Estimated by a model fitted to DFT

Crystal  Space group  System  Functional  Remark  Result
monoclinic zirconium(IV) oxide  P2$_{1}$/c  $\mathrm{Fe_{Zr}}$-$\mathrm{C_{O}}$ complex  ML-estimated HSE06  shallow levels aren't counted  (+2/+4) CTL below the CBM 2.68 eV
4H-SiC  P63mc  Mg on Si's site next to interstitial F  ML-estimated HSE06  shallow levels aren't counted  (-3/-1) CTL below the CBM 0.86 eV
zinc blende gallium monophosphide  -  $\mathrm{P_{i}}$-$\mathrm{Cr_{i}}$ complex  surrogate HSE06  shallow levels aren't counted  donor ionization energy (0/+1) 1.23 eV